Surrogate-model predictions

ML-r2SCAN+rVV10 run on P-3m1 Ta2C(10-10) on Pmmn CuTe(001) finished: work of separation per unit area = 2.5 J/m2
ML-r2SCAN+rVV10 run on hexagonal SrAg₅ (101̄0)/cubic HfN (100) interface finished: work of separation per unit area = 1.7 J/m2
ML-r2SCAN+rVV10 run on Fm-3m Pb(100) on P2/c InNbO4(11-1) (remark: this method failed a lab check: work of separation) finished: work of separation per unit area = 0.5 J/m2
ML-r2SCAN+rVV10 run on Ta-terminated ε-Fe2N-structured Ta₂N (0001) with a Ga (010) overlayer (remark: this method has passed no lab check, and failed one on pairs that react) finished: interface separation energy = 3.7 J/m2
ML-r2SCAN+rVV10 run on cubic ScRh₃ (110)/cubic V (110) interface finished: work of separation per unit area = 5.4 J/m2
ML-r2SCAN+rVV10 run on Fm-3m NaCl(100) on F-43m ZrCoBi(100) finished: work of separation per unit area = 0.5 J/m2
ML-r2SCAN+rVV10 run on Be(0001) on TaN-ended Ta2N(10−11) (ε-Fe2N structure) (remark: this method has passed no lab check, and failed one on pairs that react) finished: interface separation energy = 2.7 J/m2
ML-r2SCAN+rVV10 run on cubic Cu (100)/orthorhombic BiCuS₂ (001) interface (remark: this method failed a lab check: work of separation) finished: work of separation per unit area = 1.4 J/m2
ML-r2SCAN+rVV10 run on Hf(0001) on LiNbO3(11−20) (lithium niobate structure) (remark: this method failed a lab check: a work of adhesion's change between two substrates) finished: interface separation energy = 2.8 J/m2
ML-r2SCAN+rVV10 run on tetragonal NbGa₃ (101)/trigonal MgBr₂ (0001) interface (remark: this method failed a lab check: work of separation) finished: work of separation per unit area = 0.2 J/m2
ML-r2SCAN+rVV10 run on Fm-3m LuS(100) on Pnma Ca3SiO(100) (remark: this method failed a lab check: work of separation) finished: work of separation per unit area = 0.6 J/m2
ML-r2SCAN+rVV10 run on Cmcm VB(010) on P-31m BaSb2O6(11-20) (remark: this method failed a lab check: work of separation) finished: work of separation per unit area = 3.7 J/m2